Estimates for ideal, clean interfaces

Compound & Functional & Remark & Interfacial work of separation [J m-2] \\
\hline
Ti$_{2}$AlC(0001)/NbAs(101) & surrogate r2SCAN+rVV10 & - & 3.8 \\
Pm-3m ScPt3(100) on P4/mbm V3B2(201) & surrogate r2SCAN+rVV10 & - & 4.75 \\
HfMo$_{2}$(111)/Ge$_{4}$As$_{2}$Te$_{7}$(0001) & surrogate r2SCAN+rVV10 & this method failed a lab check: work of separation & 3.29 \\
PtSn$_{2}$(111)/TiO$_{2}$(101) (P4$_{2}$/mnm) & surrogate r2SCAN+rVV10 & this method failed a lab check: work of separation & 0.66 \\
Gd$_{3}$NbO$_{7}$(100)/BaF$_{2}$(110) & surrogate r2SCAN+rVV10 & - & 1.49 \\
Os(10-10)/TiAlN$_{2}$(110) [rock salt (100)] & surrogate r2SCAN+rVV10 & - & 3.09 \\
As(0001)/AlP(111)A & surrogate r2SCAN+rVV10 & this method failed a lab check: work of separation & 0.97 \\
BaGeF$_{6}$(01-12)/Cs$_{2}$SnCl$_{6}$(100) & surrogate r2SCAN+rVV10 & - & 0.24 \\
NbAs(001)/Nb$_{3}$S$_{4}$(11-20) & surrogate r2SCAN+rVV10 & - & 2.8 \\
K(110)/Cu$_{3}$Al(100) & surrogate r2SCAN+rVV10 & - & 1.09 \\
Cu(111) coating on WB(110) & surrogate r2SCAN+rVV10 & this method has passed no lab check, and failed one on pairs that react & 3.44 \\
Ti$_{3}$AlN(110)/Ni$_{2}$B(101) & surrogate r2SCAN+rVV10 & - & 4.55 \\
Ti$_{2}$AlN(0001)/Mo$_{3}$Ga(110) & surrogate r2SCAN+rVV10 & - & 4.75 \\
HoAs(100)/HoS(100) & surrogate r2SCAN+rVV10 & - & 0.97 \\
HfSiS(001)/Gd$_{2}$Ti$_{2}$O$_{7}$(100) & surrogate r2SCAN+rVV10 & this method failed a lab check: work of separation & 1.26 \\
Pm-3m LaSn3(110) on Pm-3m TiRe(110) & surrogate r2SCAN+rVV10 & - & 2.99 \\